Output of a DFT surrogate for known or invented materials (not calculations):

Crystal	Space group	Functional	Single-crystal elastic constant C44 [GPa]
Hg3PtB4	P-3m1	ML-DFT (r2SCAN)	1.6
tetragonal Ti2Ni9Tl	P4/mmm, #123	ML-DFT (r2SCAN)	117.5
monoclinic Cd5SnTe6	C2/m, #12	ML-r²SCAN+rVV10	29.4
tetragonal BaZn2In2	I4/mmm, #139	ML-DFT (r2SCAN)	36.5